According to ML-HSE06 + SOC, In0.4375Ga0.5625As0.25P0.75/In0.3125Al0.6875As on GaAs(001) (remark: this method failed a lab check) has a CBM of In₀.₃₁₂₅Al₀.₆₈₇₅As relative to In₀.₄₃₇₅Ga₀.₅₆₂₅As₀.₂₅P₀.₇₅ of 0.16 eV. At the ML-HSE06 + SOC level, GaAs0.375Sb0.625/In0.6875Ga0.3125As on GaAs(001) (remark: this method failed a lab check) shows a CBM of In₀.₆₈₇₅Ga₀.₃₁₂₅As relative to GaAs₀.₃₇₅Sb₀.₆₂₅ of -0.69 eV. According to ML-HSE06 + SOC, an In₀.₃₇₅Ga₀.₆₂₅As₀.₈₁₂₅P₀.₁₈₇₅/In₀.₁₂₅Al₀.₈₇₅As₀.₆₈₇₅Sb₀.₃₁₂₅ heterostructure, coherently strained to (001)-oriented GaAs (remark: this method failed a lab check) has a CBM of In₀.₁₂₅Al₀.₈₇₅As₀.₆₈₇₅Sb₀.₃₁₂₅ relative to In₀.₃₇₅Ga₀.₆₂₅As₀.₈₁₂₅P₀.₁₈₇₅ of 0.31 eV. According to ML-HSE06 + SOC, Si0.875Ge0.125/In0.125Ga0.875As on In0.3125Ga0.6875As(110) (remark: this method failed a lab check) has a CBM of In₀.₁₂₅Ga₀.₈₇₅As relative to Si₀.₈₇₅Ge₀.₁₂₅ of 0.15 eV.